Surrogate-model predictions

| formula | method | remark | work of separation [J/m²] |
|---|---|---|---|
| orthorhombic CaCl2(010) with a cubic Ti2C(111) overlayer | surrogate r2SCAN+rVV10 | this method failed a lab check: work of separation | 1.3 |